Estimates, from a fitted model

For each compound: ML-estimated heat conductivity [W/(m K)]; ML-estimated atomic volume [Å³/atom]
NdSbS2O: 1.8 21.2
ClBr: 1.2 30.6
LiEuO2: 4.8 12.55
Sr2Ge6Bi2O17: 1.3 14.50
CeOAsSe2: 0.9 22.0
Sm3B5S12: 1.8 18.66
Sr0.0485Mg0.9215Ga1.98O4: 8.0 10.29
TlBr3: 0.43 33.8
YbTl2Ga2AgS6: 0.9 23.9
Mg2Ca2Sn2PtO10: 2.5 11.66
Si7Ge: 33 20.3
CuBiNO: 3.1 14.65
TmNiAs (#216): 3.1 17.64
Sr4PtPb3O12: 1.5 14.07
AlSe4Ta: 2.0 23.9
Lu0.07Y0.93VO4 (#141): 9 13.29
AgScTe2: 1.0 26.8
Tl3NiCr2Se7P: 0.61 23.8
Er2S2Se: 3.4 25.0
IF: 1.2 25.2
Zn0.88Mg0.12Se: 4.9 23.1
Ta2PtO7: 8 11.70
Sr4GdB3S10: 0.9 22.7
P2O4.25Al0.75: 5.9 13.82